Estimates, from a fitted model

Columns: ML-estimated Debye temperature Θ_D [K]; ML-estimated highest optical phonon frequency [THz]
Hf<sub>0.02</sub>Ti<sub>0.98</sub>Pt<sub>3</sub>, 329 5.6
NiCuSe<sub>2</sub>, 239 7.3
NaCe<sub>6</sub>Zn<sub>3</sub>Hg<sub>2</sub>Pd<sub>6</sub>, 186 6.1
Pd<sub>17</sub>S<sub>15</sub>, 296 12
Rh2SnC, 304 21
tetragonal La<sub>3</sub>Ni<sub>2</sub>B<sub>1.9</sub>Ga<sub>0.1</sub>N<sub>2.9</sub> (I4/mmm, no. 139), 323 28
Bi<sub>0.9</sub>Y<sub>0.1</sub>BrO, 173 15
hexagonal NbSeO (P6<sub>3</sub>/mmc, no. 194), 257 18